# Estimates from a network trained on simulations for real and hypothetical materials

ML-DFT (r2SCAN) run on O11 Pr2 W4 (C2/c) finished: ρ = 8.84 g/cm3
ML-DFT (r2SCAN) run on Ge1 O4 Sr3 (C2/m) finished: predicted spin-orbit-corrected direct band-gap energy = 3.05 eV
ML-r²SCAN+U run on Mn1 Na1 O8 S2 (C2/m) finished: gap to the next-higher conduction band in the same spin channel = 2.16 eV
ML-r²SCAN+U run on Ag1 F6 Hg1 Y1 (Cc) finished: highest zone-centre LO frequency = 479 1/cm
ML-r²SCAN+rVV10 run on Mn6 Se13 Te5 (P-6m2) finished: density of states at the Fermi level = 0.297 per eV per atom
ML-DFT (r2SCAN) run on HgScTi2P2 (Imm2) finished: bandgap calculated with spin–orbit coupling (SOC) = 0.00 eV
ML-r²SCAN with HSE06 band edges run on α-Mg3N2, oxygen-for-nitrogen substitution (remark: further charges may be stable) finished: (0/1+) donor level below the conduction band = 0.01 eV
ML-r²SCAN+rVV10 run on As2 Cr2 P1 Te2 (C2/m) finished: interband imaginary permittivity ε″ at 1.25 eV = 18.1